ML-DFT-r2SCAN predicts that Zr4MoO2 (Cmcm) has an interconnect figure of merit ρλ of 19.0 ×10⁻¹⁶ Ω m². ML-DFT-r2SCAN predicts that AlRh₄Cu₃ (C2/m, #12) has a C11 of 312 GPa.